Surrogate-model predictions

surrogate HSE06 gives the Na_W-Cu_i pair in 2H-WSe2 a binding energy associated with Na_W(-1) + Cu_i(+1) → Na_W–Cu_i(0) of 0.96 eV.
ML-predicted HSE06 predicts that C on O's site next to In on Zr's site in Hf0.5Zr0.5O2 in hafnia's polar orthorhombic form, with Hf and Zr in alternate (001) planes has a binding energy (attraction positive) for C_O(+4) + In_Zr(-1) → C_O–In_Zr(+3) of 1.31 eV.
ML-predicted HSE06 predicts that Na in place of one Zr atom paired with a Zn atom occupying a Zr site in monoclinic ZrO2 has a binding energy of the pair in charge state -2 of 1.03 eV.
estimated HSE06 gives yttrium on the gallium site beside phosphorus substituting for antimony in zinc-blende GaSb in F-43m a pair binding energy at total charge 0 of 0.35 eV.
ML-estimated HSE06 predicts that interstitial Cu next to interstitial O in rock-salt MgO has a binding energy of the complex formed via Cu_i(+2) + O_i(0) → Cu_i–O_i(+2) of 0.23 eV.
surrogate HSE06 predicts that the Hf_Ti-Nb_Ti pair in rutile (TiO2) has a E_B (neutral) of -0.02 eV.
ML-predicted HSE06 predicts that substitutional Mg on the Hf site next to the S-on-O substitution in o-HfO2 in Pca21 has an energy released by the reaction Mg_Hf(-2) + S_O(+4) → Mg_Hf–S_O(+2) of 3.27 eV.
estimated HSE06 gives an extra, interstitial lithium atom beside a Mn_Al substitution in rhombohedral LaAlO3 in R-3c a pair binding energy for a Fermi level at mid-gap of 0.35 eV.
ML-predicted HSE06 gives Cd occupying one Si site directly beside the Ag-on-Si substitution in α-quartz SiO2 in P3221 an energy lowering upon pairing, Ag_Si(-1) + Cd_Si(-1) → Ag_Si–Cd_Si(-2) of 0.66 eV.
surrogate HSE06 gives a Ge_Al substitution next to interstitial Na in wurtzite AlN in P63mc a Fermi-level-dependent binding energy at mid-gap of -0.54 eV.
estimated HSE06 predicts that the B_Ga-Br_N complex in wurtzite GaN has a binding energy (positive if they attract) (Fermi level at the conduction band's bottom) of 1.29 eV.
estimated HSE06 gives zinc on the indium site next to interstitial sodium in zinc-blende InP in F-43m a binding energy with pair and constituents neutral of 1.79 eV.
ML-predicted HSE06 predicts that beryllium at a silicon site next to gallium substituting for carbon in 3C-SiC in F-43m has a fixed-charge binding energy for Be_Si(-1) + Ga_C(-1) → Be_Si–Ga_C(-2) of 1.04 eV.
surrogate HSE06 predicts that Ti at a site normally held by Ga paired with a single S atom replacing As at nearest-neighbour distance in zinc-blende GaAs has a binding energy of the complex formed via S_As(+1) + Ti_Ga(+1) → S_As–Ti_Ga(+2) of -0.37 eV.
ML-predicted HSE06 predicts that a single F interstitial and Mg occupying one Al site side by side in α-Al2O3 has a binding energy (positive if they attract) (Mg_Al(-1) + F_i(+1) → Mg_Al–F_i(0)) of 1.04 eV.
surrogate HSE06 predicts that an Al atom occupying a Ce site paired with substitutional Al on the Ce sublattice in cubic CeO2 has a binding energy for Al_Ce(+1) + Al_Ce(+1) → Al_Ce–Al_Ce(+2) of 1.54 eV.
estimated HSE06 hybrid DFT gives a lithium interstitial defect neighboring a vanadium interstitial defect in zincblende Si0.5Ge0.5 (an ordered alloy) a pair binding energy (Li_i^{•} + vanadium_i^{×} + e⁻ ⇌ (Li_i-vanadium_i)^{×}, positive if bound) of 0.53 eV.
estimated HSE06 gives the Zn_Ge-V_Ge pair in rutile GeO2 a defect-pair binding energy for Zn_Ge(-2) + v_Ge(-4) → Zn_Ge–v_Ge(-6) of -2.18 eV.
surrogate HSE06 predicts that Mg at an Y site paired with a vacant O site in bixbyite Y2O3 has a reaction energy gain for Mg_Y(-1) + v_O(+2) → Mg_Y–v_O(+1) of 1.3 eV.
ML-estimated HSE06 predicts that Li occupying one Si site immediately neighbouring Mn on the Si sublattice in β-Si3N4 has a binding energy (positive if they attract) (Li_Si(-1) + Mn_Si(0) → Li_Si–Mn_Si(-1)) of 1.33 eV.
surrogate HSE06 predicts that the W_Ga substitutional defect immediately neighbouring Ga at an interstitial site in beta-Ga2O3 has a binding energy of the neutral pair of 1.05 eV.
estimated HSE06 gives Lu replacing a Ca atom next to a H interstitial in fluorite CaF2 a binding energy for Lu_Ca(+1) + H_i(-1) → Lu_Ca–H_i(0) of 1.06 eV.
estimated HSE06 gives the Li_i-O_i complex in diamond-cubic Ge a binding energy (positive if they attract) (Fermi level at the conduction band's bottom) of 0.38 eV.
ML-HSE06 predicts that Ge on Si's site next to La on Si's site in zircon-type HfSiO4 has a charge-conserving binding energy for Ge_Si(0) + La_Si(-1) → Ge_Si–La_Si(-1) of 0.02 eV.